Machine-learning estimates for real and hypothetical materials.

Calculations on F on Se's site in IrSbSe [P213] with ML-hybrid DFT (HSE06) (remark: further charges may be stable) yield a donor level (0/+) above E_v of 1.49 eV.
With ML-r2SCAN with HSE06 band edges, we obtain for a La(Sr) center in triclinic SrMnN₂ [P1̄] (remark: further charges may be stable) a donor level (0/+) above E_v of 1.06 eV.
Calculations on a N(O) center in monoclinic zinc oxysulfate [P2₁/m] with ML-hybrid DFT (HSE06) (remark: further charges may be stable) yield a donor level (0/+) above E_v of 0.65 eV.
Calculations on Mg on Cu's site in La3CuGeSe7 [P63] with ML-r2SCAN+rVV10 with HSE06 band edges (remark: further charges may be stable) yield a donor level (0/+) above E_v of 2.10 eV.
Calculations on a Cl(O) center in tetragonal zinc orthostannate [P4₁22] with ML-hybrid DFT (HSE06) (remark: further charges may be stable) yield a donor level (0/+) above E_v of 3.27 eV.
Calculations on interstitial O in SrSc2O4 [Cmcm] with ML-r2SCAN with HSE06 band edges (remark: further charges may be stable) yield a donor level (0/+) above E_v of 0.76 eV.
With ML-hybrid DFT (HSE06), we obtain for Ti on Sn's site in Sr2Sn [Pnma] (remark: further charges may be stable) a donor level (0/+) above E_v of 0.17 eV.
With ML-hybrid DFT (HSE06), we obtain for a v(N) center in monoclinic Ba₂Sr₄B₆I₃N₉ [P2/m] (remark: further charges may be stable) a donor level (0/+) above E_v of 3.02 eV.
With ML-r2SCAN+rVV10 with HSE06 band edges, we obtain for a v(S) center in tetragonal CuMnGaS₄ [P4₁22] (remark: further charges may be stable) a donor level (0/+) above E_v of 0.67 eV.
With ML-r2SCAN with HSE06 band edges, we obtain for a Kᵢ center in monoclinic potassium tungstate [C2/m] (remark: further charges may be stable) a donor level (0/+) above E_v of 5.09 eV.
Calculations on a Si(P) center in orthorhombic PtP₂O₆ [Pmna] with ML-hybrid DFT (HSE06) (remark: further charges may be stable) yield a donor level (0/+) above E_v of 0.03 eV.
Calculations on a W(Ta) center in trirutile-type magnesium tantalate with ML-DD-RSH-CAM (remark: further charges may be stable) yield a donor level (0/+) above E_v of 3.61 eV.